Learned estimates of DFT results for materials that may not exist (not first-principles results)

Crystal & Space group & System & Method & Remark & Result \\
\hline
tetragonal K$_2$PdCl$_4$ (001) grown on tetragonal CuPN$_2$ (110) & - & - & ML-r2SCAN+rVV10 with HSE06 band edges & - & valence offset (film less substrate) -0.48 eV \\
RbCuBeTe2 & I-4m2 & at 300 K & ML-r2SCAN+rVV10 & - & isotopically pure lattice thermal conductivity 1.83 W/(m K) \\
Y$_2$Th$_2$N$_3$(110) surface & C2/m & - & ML-DFT-r2SCAN & - & adsorption energy of H by r2SCAN -1.16 eV \\
TiTaS$_4$(110) surface & Cmmm & - & ML-DFT-r2SCAN & - & surface energy 0.19 J/m² \\
ThOs4As9P3 & R3 & (10-17) surface & ML-DFT-r2SCAN & - & surface energy 1.41 J/m² \\
Cd$_2$Ge$_2$As$_3$P & C2 & Pm-on-Cd substitution (Pm$_{Cd}$) & ML-DFT-HSE06 & further charges may be stable; 4f levels left out & transition level above valence band (+1/0) 0.80 eV \\
monoclinic V$_2$Se$_9$ (110) contacted by cubic Ag (100) & - & - & ML-r2SCAN+rVV10 with HSE06 band edges & this method failed a lab check & electron barrier 0.73 eV \\
Si (111) covered by YSb & - & - & ML-r2SCAN with HSE06 band edges & this method failed a lab check & electron barrier 0.39 eV \\
Ti$_3$V gate on a-Al$_2$O$_3$ & - & - & ML-DFT-r2SCAN & a learned potential made the glass; this method failed a lab check & effective work function 3.70 eV \\
cubic InAs (100) contacted by hexagonal YbSi$_2$ (11$\bar{2}$1) & - & - & ML-r2SCAN+rVV10 with HSE06 band edges & this method failed a lab check & electron barrier -0.24 eV \\
BaNb$_4$O$_{10}$ & P1 & - & ML-DFT-r2SCAN & - & bulk modulus 144 GPa \\
AlAs & P63mc & Al and As on each other's sites, charge: 0 & ML-r2SCAN+rVV10 & - & energy to exchange two nearby atoms 4.89 eV \\
LuBi$_3$Se$_6$(100) surface & P4$_2$/mcm & - & ML-DFT-r2SCAN & - & ionization energy 5.26 eV \\
amorphous Y38As38Al24 oxide & - & - & an ML model of a learned potential & - & density 4.22 g/cm³ \\
Hg (quicksilver) & Fm$\bar{3}$m & dilute Pt solute & ML-DFT-r2SCAN & - & heat of solution from its element 0.17 eV \\
ordered CdTe$_{0.25}$S$_{0.75}$ & P$\bar{4}$3m & Cd vacancy defect (Vac$_{Cd}$), optimal growth conditions for forming the defect & ML-r2SCAN+rVV10 with HSE06 band edges & further charges may be stable & formation energy with Fermi level in mid gap 1.95 eV \\
Ti$_4$Ni$_3$Sc$_2$(001) surface & P$\bar{1}$ & - & ML-DFT-r2SCAN & - & work function 3.41 eV \\
CsTi7Bi3 & P-3m1 & - & ML-r2SCAN+rVV10 & - & plasma frequency 1.95 eV \\
SrTi$_2$Te$_3$PbSe$_3$ & C2/c & - & ML-r2SCAN+rVV10 & - & electron effective mass 1.39 electron masses \\
Ni$_{48}$Co$_{37}$Ca$_{15}$ amorphous alloy & - & - & ML-DFT-r2SCAN & a learned potential made the glass & density 6.90 g/cm³ \\
Sr$_2$Mo$_4$InSn$_3$ & P$\bar{4}$m2 & - & ML-DFT-r2SCAN & - & estimated band gap 0.00 eV \\
a-Si$_{0.22}$C$_{0.46}$N$_{0.17}$H$_{0.15}$ (mass density 2.214 g cm⁻³) & - & - & ML-r2SCAN+rVV10 & a learned potential made the glass & Young's modulus 155 GPa \\
CsDyMgSe$_3$ & Cmcm & - & ML-DFT-HSE06 & 4f levels left out & estimated band gap 3.33 eV \\
Ag$_2$HgGeTe$_2$S$_2$(001) surface & C2 & - & ML-DFT-r2SCAN & - & ionization energy 5.28 eV \\
O-terminated diamond (111) covered by Gd$_3$Si$_5$ & - & - & ML-DFT-r2SCAN & - & interface energy -5.60 J/m² \\
LaCuTe$_2$ & P3m1 & - & ML-DFT-r2SCAN & without LO-TO splitting & highest zone-center phonon 160 cm⁻¹ \\
MgBeSn$_2$Se$_4$ & I$\bar{4}$ & - & ML-DFT-r2SCAN & - & electronic permittivity by r2SCAN 9.1 \\
AgGa$_2$AsSe$_2$ & I$\bar{4}$m2 & Sn-on-Ga substitution (Sn$_{Ga}$) & ML-DFT-HSE06 & further charges may be stable & transition level above valence band (+1/0) 0.90 eV \\
Y$_2$Al$_4$Cu$_2$Pt(021) surface & Cmcm & - & ML-r2SCAN+rVV10 & - & work function 3.68 eV \\
Ga$_6$Se$_6$SO$_2$ & Cmcm & at 300 kelvin & ML-r2SCAN+rVV10 & - & isotopically pure lattice thermal conductivity 3.3 W/(m K) \\
PbBe2Cl6 & P-31m & - & ML-r2SCAN+rVV10 & - & hole mass 1.26 m_e \\
Cu2SnHgGe6S11 & I-42m & Sn on Cu's site, in the growth that favours it most & ML-r2SCAN with HSE06 band edges & further charges may be stable & formation energy with Fermi level in mid gap 1.41 eV \\